Machine-learning estimates, not calculations

1. 4H-silicon carbide (P63mc, #186), complex of a Pd-for-C substitution and a Si antisite on the C site: ML-predicted HSE complex binding energy (Pd_C^• + Si_C^× → (Pd_C-Si_C)^•, isolated defects minus complex) 0.55 eV
2. monoclinic hafnium dioxide, complex of an Y-for-Hf substitution and interstitial O: ML-HSE complex binding energy (Y_Hf′ + O_i^• → (Y_Hf-O_i)^×, isolated defects minus complex) 0.64 eV